Provenance: each value below was estimated by a machine-learned model emulating the named method, and none was calculated or measured. Some random noise has been added.

The ML-r2SCAN data give the interface segregation energy for a single Ni interstitial at the junction of PdSn and Si(111) (remark: an idealized interface) as -1.5 eV.
In this work, the pair dissociation energy (energy needed to split the neutral pair into isolated neutral defects) for the nearest-neighbour configuration of the Pt-on-Si substitution and an extra S atom between lattice sites in SiGe at the ML-HSE06 level is 0.6 eV.
We report the ML-HSE06 pair stabilization energy (energy saved by combining two neutral defects into a neutral complex) for a defect pair in α-quartz SiO2 with an extra Au atom between lattice sites next to an interstitial Al atom as 3.78 eV.
When a single Pd interstitial in the first coordination shell of the Te-on-O substitution in Ga2O3 (remark: all defects neutral) is treated with ML-HSE06, the defect-pair binding energy is about -0.3 eV.
Next is the Au(111)/RhSi(001) (FeSi structure) boundary decorated with Ti impurities at 2.7e14 cm⁻² (remark: not checked against measurements), where ML-r2SCAN puts the interfacial work of separation (both surfaces relaxed, impurity retained by the one that binds it more strongly) at about 1.7 J/m2.
With exchange and correlation described by ML-HSE06, the neutral-interstitial binding energy for Ru at an interstitial site attached to a single Te4V defect in Si is 0.39 eV.
